Properties predicted by machine learning (not calculations)

Crystal	Space group	System	Theory	Remark	Result
TaSe₃(10-1) on CsHgF₃(100)	-	-	ML-r2SCAN+rVV10	this method failed a lab check	work of separation 0.62 J/m²
ZnPtF₆(01-12) on IrF₃(01-12)	-	-	ML-r2SCAN+rVV10	this method failed a lab check	work of separation 1.65 J/m²
Nb	Im-3m	dilute S solute	ML-r2SCAN	-	heat of solution from its element -0.95 eV
VN(100)–MoS₂ monolayer interface	-	-	ML-r2SCAN+rVV10	-	unrelaxed work of separation 0.68 J/m²
Li₂Fe₃(PO₄)₃	I4/mmm, no. 139	-	ML-r2SCAN+U	-	shear modulus 56 GPa
Cu host with O solute at T = 650 K	-	-	ML-r2SCAN	-	free energy of segregation to grain boundaries -0.83 eV
GaSb–In₀.₁₈₇₅Ga₀.₈₁₂₅As₀.₁₈₇₅Sb₀.₈₁₂₅ heterointerface grown on GaP₀.₁₂₅Sb₀.₈₇₅(110)	-	-	ML-HSE06 + spin-orbit coupling	this method failed a lab check	electron barrier from the first layer into the second -0.30 eV
F-43m BN(110) on I4/mmm Ba2ZrO4(001)	-	-	ML-r2SCAN+rVV10	this method failed a lab check	work of separation 0.89 J/m²
AgCuZnAlS₄	I-4, no. 82	-	ML-r2SCAN+rVV10	-	predicted band gap 0.00 eV
Sb₁₂MoOs₂Pd	C2/c, no. 15	-	ML-r2SCAN	-	bulk modulus 98 GPa
Sr₃Fe₂Si₈	Fmmm, no. 69	-	ML-PBEsol	-	predicted band gap 0.00 eV
NbTa electrode on a-SiO₂	-	-	ML-r2SCAN	a learned potential made the glass	unrelaxed work of separation 2.51 J/m²
amorphous As97Sr3 oxide	-	-	an ML model of a learned potential	-	density 3.58 g/cm³
TiCo₂Au	P4/mmm, no. 123	(212)-oriented surface	ML-r2SCAN+rVV10	-	work function 4.47 eV
VCO₃	Pnma, no. 62	(100)-oriented surface	ML-r2SCAN+rVV10	-	surface energy 0.95 J/m²
Ag16Ga7Al8VS32	I-4	-	ML-r2SCAN+rVV10	-	predicted band gap 0.96 eV